Estimated by a model fitted to DFT

At the ML-r2SCAN+rVV10 level, cubic FeNi$_3$(111) on top of hexagonal K$_3$As(0001) (remark: this method failed a lab check: work of separation) shows a work of separation of 0.8 J/m².
At the ML-r2SCAN+rVV10 level, cubic LuS(100) on top of orthorhombic GeS(100) (remark: this method failed a lab check: work of separation) shows a work of separation of 0.86 J/m².
At the ML-r2SCAN+rVV10 level, rhombohedral MgPSe$_3$(0001) on top of stannite-type Cu$_2$CdGeTe$_4$(103) shows a work of separation of 0.19 J/m².
At the ML-r2SCAN+rVV10 level, rhombohedral NaYS$_2$(0001) on top of rhombohedral Th$_3$N$_4$(0001) shows a work of separation of 0.55 J/m².
At the ML-r2SCAN+rVV10 level, cubic TiN(100) on top of cubic LaMg$_2$(100) shows a work of separation of 1.88 J/m².
According to ML-r2SCAN+rVV10, Pt(001) on a CuAl2-structured Ni$_2$B(112) substrate (remark: this method has passed no lab check, and failed one on pairs that react) has a work of separation of 4.27 J/m².
According to ML-r2SCAN+rVV10, cubic TmMg(100) on top of orthorhombic Ta$_3$S$_2$(010) has a work of separation of 2.07 J/m².
At the ML-r2SCAN+rVV10 level, cubic NiMnSb(110) on top of cubic GaAs(100) (remark: this method failed a lab check: work of separation) shows a work of separation of 1.75 J/m².
According to ML-r2SCAN+rVV10, orthorhombic V$_6$Si$_5$(110) on top of tetragonal Mo$_2$B(101) has a work of separation of 4.89 J/m².
At the ML-r2SCAN+rVV10 level, hexagonal Zr(0001) on top of hexagonal Ru$_7$B$_3$(0001) shows a work of separation of 5.35 J/m².
According to ML-r2SCAN+rVV10, tetragonal InGaP$_2$(100) [zincblende (110)] on top of β-Li$_3$Sb(110) has a work of separation of 0.91 J/m².
According to ML-r2SCAN+rVV10, L12 ScRh$_3$(110) on top of palmierite-type Sr$_3$V$_2$O$_8$(0001) (remark: this method failed a lab check: work of separation) has a work of separation of 1.26 J/m².